Estimated by a model fitted to DFT

| Compound | Symmetry | Case | Method | Remark | Result |
|---|---|---|---|---|---|
| monoclinic HfO2 | - | first-neighbour pair formed by substitutional Ti on the Hf site and a single Cd atom replacing Hf | surrogate HSE06 | shallow levels aren't counted | energy of the +1/0 transition above the valence band top 0.37 eV |
| HfZrO4 | Pc | complex of aluminum in place of one hafnium atom and an oxygen vacancy, an ordered alloy | ML-HSE06 | shallow levels aren't counted | E(-1/-3) − E_VBM 5.39 eV |
| wurtzite GaN | - | Fe_Ga-Sr_Ga pair | ML-HSE06 | shallow levels aren't counted | ε(0/-1) − E_V 0.92 eV |
| monoclinic ZrO2 | P21/c | Mo on Zr's site next to Ta on Zr's site | estimated HSE06 | shallow levels aren't counted | thermodynamic charge transition level (+3/+2) from the valence band 2.59 eV |
| silicon | - | Ni_i interstitial beside substitutional Pt on the Si sublattice | ML-predicted HSE06 | shallow levels aren't counted | transition level above valence band (0/-1) 0.82 eV |
| α-quartz SiO2 | - | substitutional Be on the Si site as a nearest neighbour of Zn at a site normally held by Si | ML-HSE06 | shallow levels aren't counted | transition level above valence band (+1/0) 0.45 eV |
| zinc-blende GaAs | - | F on As's site next to Se on As's site | ML-predicted HSE06 | shallow levels aren't counted | +1/-1 ionization level above the VBM 1.03 eV |
| hexagonal La2O3 | - | Ca at a site normally held by La next to Hf at a site normally held by La | estimated HSE06 | shallow levels aren't counted | ε(0/-2) − E_V 4.96 eV |
| cubic BN | - | substitutional Re on the B sublattice paired with a B vacancy | ML-estimated HSE06 | shallow levels aren't counted | -1/-2 charge-state transition energy above the VBM 4.15 eV |
| 4H-carborundum | - | Pt at the Si position paired with vanadium at the Si position | estimated HSE06 hybrid DFT | shallow levels aren't counted | transition level ε(2−/−) measured from the VBM 2.43 eV |
| sphalerite ZnTe | - | nearest-neighbour configuration of Mo on the Zn sublattice and the Zn vacancy | ML-estimated HSE06 | shallow levels aren't counted | ε(+1/0) above the valence band maximum 0.09 eV |
| zinc-blende ZnS | - | complex of a C_S substitution and a Ti_Zn substitution | surrogate HSE06 | shallow levels aren't counted | thermodynamic charge transition level (-1/-2) from the valence band 3.34 eV |
| 2H-AlN | - | substitutional Sb on the Al site with B at a site normally held by Al as its nearest neighbour | ML-estimated HSE06 | shallow levels aren't counted | (+2/0) level measured from the valence band maximum 3.43 eV |
| β-Ga2O3 | - | Hf on Ga's site next to interstitial F | ML-predicted HSE06 | shallow levels aren't counted | location of ε(+1/0) above the valence band edge 0.8 eV |
| zinc-blende ZnSe | - | N_Se substitution next to P replacing a Se atom | ML-predicted HSE06 | shallow levels aren't counted | position of the 0/-2 level above the VBM 0.81 eV |
| diamond | - | first-neighbour pair formed by the Mg-on-C substitution and the Sr-on-C substitution | ML-predicted HSE06 | shallow levels aren't counted | transition level above valence band (+1/0) 1.4 eV |
| wurtzite BeO | - | nearest-neighbor pair of a Ni atom occupying a Be site and I replacing an O atom | ML-predicted HSE06 | shallow levels aren't counted | ε(-2/-3) above the valence band maximum 9.1 eV |
| α-Al2O3 | - | first-neighbour pair formed by the Fe-on-Al substitution and Mg on the Al sublattice | estimated HSE06 | shallow levels aren't counted | position of the +1/0 level above the VBM 0.85 eV |
| tetragonal SrTiO3 | - | rhenium replacing a titanium atom beside carbon at a titanium site | ML-estimated HSE06 | shallow levels aren't counted | (+4/+3) level measured from the valence band maximum 0.3 eV |
| cubic Sc2O3 | Ia-3 | Ba on the Sc site paired with Li replacing a Sc atom | estimated HSE06 | shallow levels aren't counted | ε(-2/-3) referenced to the valence band edge 2.07 eV |
| wurtzite ZnO | - | complex of one O atom in place of a host Zn atom and B substituting for Zn at nearest-neighbour separation | ML-HSE06 | shallow levels aren't counted | position of the +1/0 level above the VBM 1.82 eV |
| B1 MgO | - | As on O's site next to interstitial C | estimated HSE06 | shallow levels aren't counted | (+3/+2) level measured from the valence band maximum 2.05 eV |
| cubic In2O3 | - | Ga substituting for O and the Ge_In substitutional defect on neighbouring sites | ML-predicted HSE06 | shallow levels aren't counted | location of ε(+4/+2) above the valence band edge 1.45 eV |
| cubic Y2O3 | Ia-3 | N_O substitutional defect next to an interstitial Co atom | ML-estimated HSE06 | shallow levels aren't counted | location of ε(+2/+1) above the valence band edge 2.07 eV |